Estimated by a model fitted to DFT

Q: What does estimated HSE06 give for P replacing an As atom next to a Li interstitial in zinc-blende GaAs?
A: The pair binding energy for a Fermi level at the valence band's top is -0.07 eV.

Q: What does estimated HSE06 give for the P_Ti-Mn_i pair in anatase (TiO2)?
A: The E_B (neutral) is 0.79 eV.

Task: estimate the ML-HSE06 result for the first-neighbour pair formed by one H atom in an interstitial position and one Sc atom in place of a host Zr atom in HfZrO4 [Pc] (an ordered alloy).
Answer: energy gain upon Sc_Zr(-1) + H_i(+1) → Sc_Zr–H_i(0) 0.38 eV

Q: What does ML-estimated HSE06 give for a complex of the Ga vacancy and a Ga vacancy in wurtzite GaN?
A: The binding energy (positive if they attract) (v_Ga(-1) + v_Ga(-1) → v_Ga–v_Ga(-2)) is 0.76 eV.

Q: What does ML-estimated HSE06 give for substitutional Se on the O sublattice beside Hf at a Ga site in β-Ga2O3 [C2/m]?
A: The complex binding energy for total charge +5 is -1.45 eV.

Q: What does ML-HSE06 give for Te on O's site next to a vacancy of O in cubic Sc2O3 [Ia-3]?
A: The energy gain upon Te_O(+2) + v_O(+2) → Te_O–v_O(+4) is 0.3 eV.

Task: estimate the estimated HSE06 result for the C_O-H_i complex in rock-salt MgO.
Answer: binding energy (positive if they attract) (C_O(+2) + H_i(+1) → C_O–H_i(+3)) 0.43 eV

Q: What does ML-HSE06 give for Sn substituting for Al next to a single Zr atom replacing Al in wurtzite AlN [P63mc]?
A: The binding energy evaluated at mid-gap is -0.55 eV.